Surrogate-model predictions

* ε-Cu15Si4(110)/β-Co(110) interface: estimated r²SCAN+rVV10 work of separation 4 J/m²
* hexagonal chromium disilicide (10-10)/cubic carbon(110) interface: estimated r²SCAN+rVV10 work of separation 4.54 J/m²